Q: What does ML-r2SCAN+rVV10 give for LiBr(110) [Fm3̄m] on top of Ru(0001) [P6₃/mmc] (remark: this method failed a lab check)?
A: The work of separation is 0.97 J/m².

Task: estimate the ML-r2SCAN+rVV10 result for Rb3GeTe3 (space group C2/c).
Answer: predicted band gap 1.50 eV

Q: What does ML-r2SCAN+rVV10 give for B1 H3 O3 (space group P1̄)?
A: The hole mass is 10.3 m_e.

Task: estimate the ML-r²SCAN result for As2 Li3 Y1 (space group Pmma).
Answer: shear modulus 43.2 GPa

Task: estimate the ML-r2SCAN+U result for Ca2 Ni1 O6 W1 (space group P1̄).
Answer: electron effective mass 3.5 m_e

Q: What does ML-r2SCANh give for Hg1 In3 Mg2 Mn3 O18 (space group Pbcn)?
A: The static dielectric constant is 10.9.

Q: What does ML-r2SCAN+D4 give for N2 Rb1 Ta1 (space group I4̄2d)?
A: The formation energy is -1.11 eV/atom.

Q: What does ML-HSE06 give for Ba2 Bi1 Sb1 (space group Amm2)?
A: The predicted band gap is 0.00 eV.

Task: estimate the ML-HSE06 result for the Sr_{Ag} defect in Ag2 Mg1 Si1 Te4 (space group I4̄2m) (remark: further charges may be stable).
Answer: transition level above valence band (+1/0) 1.37 eV

Task: estimate the ML-r2SCAN+rVV10 result for amorphous Sr47Al39Ba14 oxynitride with 12% N (remark: a learned potential made the glass).
Answer: Young's modulus 70 GPa

Task: estimate the ML-r2SCAN, quasi-harmonic to first order result for C5 Co1 Mg4 Ni2 (space group P1̄).
Answer: mean linear thermal expansion at 300 K by r2SCAN 10.0 10⁻⁶/K

Q: What does ML-HSE06 give for Ga4Ti7O20 (space group C2/m)?
A: The electronic permittivity is 4.70.